Properties predicted by machine learning for materials that may not exist

Within ML-r2SCAN meta-GGA, melt-quenched amorphous Ta-doped Al2O3 (21 cation % Ta) (remark: a learned potential made the glass) is found to have a total dielectric constant (electronic + ionic) of 11.
Sr2NbN3 [Cmc21] was studied in ML-r2SCAN meta-GGA, where its electron band mass equals 0.9 m0.
melt-quenched amorphous Hf-Al-Y-O (cation ratio Hf:Al:Y = 71:26:3) was studied in ML-r2SCAN meta-GGA (remark: a learned potential made the glass), where its total dielectric constant (electronic + ionic) equals 17.
Within ML-r2SCAN with HSE06's shift, melt-quenched amorphous Y/Sr-doped HfO2 (12 cation % Y and 10 cation % Sr) (remark: a learned potential made the glass; this method failed a lab check) is found to have an estimated optical band gap (Tauc) of 5.5 eV.